Estimated by a model fitted to DFT

[estimated r²SCAN+rVV10] Nb2C (100) [Pnma]/Ba2TiO4 (001) [P21/c] (remark: this method failed a lab check: work of separation): work of separation (WoS) = 1.62 J/m²
[estimated r²SCAN+rVV10] LiTl (100) [Pm-3m]/B (01-12) [R-3m] (remark: this method failed a lab check: work of separation): work of separation (WoS) = 2.31 J/m²